Estimates from a network trained on simulations for known or invented materials (not first-principles results)

- Pt7AgIn2 intermetallic (space group I4/mmm, tetragonal): ML-r2SCAN meta-GGA density 16.6 g/cm³
- chromium diboride/SiGe(100) interface: ML-r²SCAN with HSE06 band edges (remark: this method failed a lab check) hole barrier 0.31 eV
- Ni6Ge2As (space group P-62m, hexagonal): ML-r2SCAN meta-GGA longitudinal sound speed 5.35 km/s
- Hf3GeO8 (space group P-43m): ML-r2SCAN meta-GGA mean longitudinal polar phonon 71.7 meV
- barium yttrium fluoride (BaYF5) (space group P-1, triclinic): ML-r2SCAN meta-GGA electron density of states mass 0.76 m_e
- Y2In/zinc sulfide (001) interface: ML-r²SCAN with HSE06 band edges (remark: this method failed a lab check) hole barrier 2.64 eV
- Ir2O2AsCl5 (space group P-1, triclinic): ML-r²SCAN+rVV10 volume 22.0 Å³/atom
- copper zirconium oxide (Cu2Zr3O8) (space group I-4, tetragonal): ML-r²SCAN with spin–orbit coupling valence spin splitting 1.16 meV